Properties predicted by machine learning for real and hypothetical materials (not simulated directly):

| crystal | space group | system | theory | result |
|---|---|---|---|---|
| (10-11)-oriented trigonal Mg3TiNi4 surface | P-3m1, no. 164 | - | ML-r2SCAN | DFT-r2SCAN adsorption energy of atomic carbon 1.78 eV |
| (010)-oriented orthorhombic MoAgSi surface | Fdd2, no. 43 | - | an ML model of the study of adsorption in HSE06+D4 (starting from r2SCAN's structures) | ΔE_H* (HSE06+D4) -0.62 eV |
| (112)-oriented orthorhombic Rb3TaS4 surface | Pnma, no. 62 | - | ML-RPBE | energy of adsorption of CO (GGA-RPBE) -0.10 eV |
| (201)-oriented monoclinic Sr3Ag3Sn8 surface | C2/m, no. 12 | - | an ML model of the study of adsorption in HSE06 (starting from r2SCAN's structures) | OH adsorption energy (HSE06) -0.69 eV |
| (10-12)-oriented hexagonal Nb2GeB surface | P6_3/mmc, no. 194 | - | ML-RPBE | H adsorption energy (RPBE) -0.78 eV |
| (10-10)-oriented hexagonal Ba2Ti3Si3Ni9O23 surface | P6_3mc, no. 186 | - | an ML model of the study of adsorption in HSE06+D4 (starting from r2SCAN's structures) | ΔE_H* (HSE06+D4) -0.91 eV |
| (011)-oriented post-perovskite CaRhO3 surface | - | - | ML-r2SCAN | ΔE_CH3* (r2SCAN) -0.69 eV |
| (11-20)-oriented rhombohedral Ir3Pt2P2 surface | R-3m, no. 166 | - | ML-r2SCAN | ΔE_H2O* (r2SCAN) -0.70 eV |
| K4RhIr3S8 | R-3m | (0001) surface | ML-r2SCAN | DFT-r2SCAN adsorption energy of atomic hydrogen 0.25 eV |
| (001)-oriented tetragonal Pt2Nb surface | I4/mmm, no. 139 | - | ML-BEEF-vdW, on RPBE's structures | BEEF-vdW nitrogen adsorption energy E_ads 0.04 eV |
| (11-1)-oriented monoclinic Ti3Co2Si4 surface | C2/m, no. 12 | - | an ML model of the study of adsorption in HSE06+D4 (starting from r2SCAN+rVV10's structures) | HCOO adsorption energy (HSE06+D4) -2.98 eV |
| PtSn3Se4S4 | P-3m1 | (10-12) surface | an ML model of the study of adsorption in HSE06+D4 (starting from r2SCAN+rVV10's structures) | ΔE_O* (HSE06+D4) 1.60 eV |